# Output of a DFT surrogate for real and hypothetical materials (not simulated directly)

amorphous Fe$_{0.78}$Ta$_{0.13}$B$_{0.09}$ | ML-r²SCAN (remark: a learned potential made the glass) | ρ 9.35 g cm⁻³
amorphous W$_{0.74}$Ta$_{0.14}$Hf$_{0.12}$ | ML-r²SCAN (remark: a learned potential made the glass) | ρ 16.62 g cm⁻³
amorphous Si65Hf30Mg5 oxide | ML-r²SCAN+rVV10 (remark: a learned potential made the glass) | ρ 4.20 g cm⁻³
a-SiO₂-Al₂O₃-ZrO₂-BaO (22.9 mol% ZrO₂, 14.3 mol% Al₂O₃ and 12.6 mol% BaO, balance SiO₂) | ML-r²SCAN+rVV10 (remark: a learned potential made the glass) | ρ 3.47 g cm⁻³
amorphous La$_{0.51}$Nb$_{0.33}$Al$_{0.16}$O$_{1.83}$ | ML-r²SCAN+rVV10 (remark: a learned potential made the glass) | ρ 5.43 g cm⁻³
amorphous Si74Ca16Sr10 oxynitride with 59% N | ML-r²SCAN+rVV10 (remark: a learned potential made the glass) | ρ 3.06 g cm⁻³
amorphous Ge23Se52Te25 | ML-r²SCAN+rVV10 (remark: a learned potential made the glass) | ρ 4.58 g cm⁻³
amorphous Al72Mo28 oxynitride with 50% N | ML-r²SCAN+rVV10 (remark: a learned potential made the glass) | ρ 4.15 g cm⁻³
amorphous S$_{0.53}$Sn$_{0.18}$Ga$_{0.18}$Te$_{0.11}$ | ML-r²SCAN+rVV10 (remark: a learned potential made the glass) | ρ 4.16 g cm⁻³
amorphous P$_{0.42}$Se$_{0.4}$Hf$_{0.18}$ | ML-r²SCAN+rVV10 (remark: a learned potential made the glass) | ρ 5.33 g cm⁻³
amorphous Y$_{0.68}$Lu$_{0.32}$O$_x$ | ML-r²SCAN+rVV10 (remark: a learned potential made the glass) | ρ 6.39 g cm⁻³
amorphous Ge16Te69S15 | ML-r²SCAN+rVV10 (remark: a learned potential made the glass) | ρ 5.08 g cm⁻³
amorphous Si$_{0.61}$Fe$_{0.21}$Nb$_{0.18}$ | ML-r²SCAN (remark: a learned potential made the glass) | ρ 5.69 g cm⁻³
amorphous Ag20Ge80 | ML-r²SCAN+rVV10 (remark: a learned potential made the glass) | ρ 6.23 g cm⁻³
amorphous B$_{0.84}$Al$_{0.12}$Nb$_{0.04}$O$_{1.54}$ | ML-r²SCAN+rVV10 (remark: a learned potential made the glass) | ρ 2.14 g cm⁻³
amorphous As51Sn49 oxide | ML-r²SCAN+rVV10 (remark: a learned potential made the glass) | ρ 5.21 g cm⁻³
amorphous silicon aluminum oxynitride (Si$_{0.77}$Al$_{0.23}$O$_{0.846}$N$_{0.692}$) | ML-r²SCAN+rVV10 (remark: a learned potential made the glass) | ρ 2.81 g cm⁻³
amorphous Al$_{0.71}$Ti$_{0.18}$Bi$_{0.11}$O$_{1.59}$ | ML-r²SCAN+rVV10 (remark: a learned potential made the glass) | ρ 4.15 g cm⁻³
amorphous Si$_{0.74}$Zr$_{0.26}$O$_x$ | ML-r²SCAN+rVV10 (remark: a learned potential made the glass) | ρ 2.91 g cm⁻³
amorphous Si52Te27S21 | ML-r²SCAN+rVV10 (remark: a learned potential made the glass) | ρ 3.25 g cm⁻³
amorphous Sn$_{0.62}$Al$_{0.25}$Mg$_{0.13}$O$_{1.75}$ | ML-r²SCAN+rVV10 (remark: a learned potential made the glass) | ρ 5.61 g cm⁻³
amorphous Fe$_{0.8}$Hf$_{0.13}$B$_{0.07}$ | ML-r²SCAN (remark: a learned potential made the glass) | ρ 9.01 g cm⁻³
amorphous As$_{0.56}$Te$_{0.2}$Sb$_{0.17}$Se$_{0.07}$ | ML-r²SCAN+rVV10 (remark: a learned potential made the glass) | ρ 5.36 g cm⁻³
amorphous Al85B12W3 | ML-r²SCAN (remark: a learned potential made the glass) | ρ 3.72 g cm⁻³
amorphous Sn$_{0.58}$Ti$_{0.42}$O$_x$ | ML-r²SCAN+rVV10 (remark: a learned potential made the glass) | ρ 5.56 g cm⁻³
amorphous Si$_{0.48}$La$_{0.28}$Bi$_{0.24}$O$_{1.74}$ | ML-r²SCAN+rVV10 (remark: a learned potential made the glass) | ρ 5.28 g cm⁻³
a-PbO-La₂O₃-Al₂O₃ (19.2 mol% La₂O₃ and 17.8 mol% Al₂O₃, balance PbO) | ML-r²SCAN+rVV10 (remark: a learned potential made the glass) | ρ 6.67 g cm⁻³
amorphous Nb$_{0.58}$La$_{0.28}$Bi$_{0.1}$Al$_{0.04}$O$_{2.08}$ | ML-r²SCAN+rVV10 (remark: a learned potential made the glass) | ρ 5.49 g cm⁻³
amorphous Ge$_{0.6}$Te$_{0.23}$S$_{0.09}$P$_{0.08}$ | ML-r²SCAN+rVV10 (remark: a learned potential made the glass) | ρ 5.00 g cm⁻³
amorphous Ti$_{0.67}$W$_{0.17}$Zr$_{0.16}$O$_{2.17}$ | ML-r²SCAN+rVV10 (remark: a learned potential made the glass) | ρ 4.79 g cm⁻³
amorphous Ta$_{0.78}$Al$_{0.22}$O$_{2.28}$ | ML-r²SCAN+rVV10 (remark: a learned potential made the glass) | ρ 6.82 g cm⁻³
amorphous Y₂O₃/B₂O₃-doped SiO₂ (5.5 mol% Y₂O₃ and 5 mol% B₂O₃) | ML-r²SCAN+rVV10 (remark: a learned potential made the glass) | ρ 2.49 g cm⁻³